Machine-learning estimates, not calculations

ML-estimated r2SCAN+rVV10 gives Zr5Te4(100) (I4/m) covered by Ca(110) (Fm-3m) a W_sep of 1.13 J/m^2.
ML-estimated r2SCAN+rVV10 gives Fm-3m Co2MnGe(100) on F-43m CdSe(100) (remark: this method failed a lab check: work of separation) a W_sep of 2.06 J/m^2.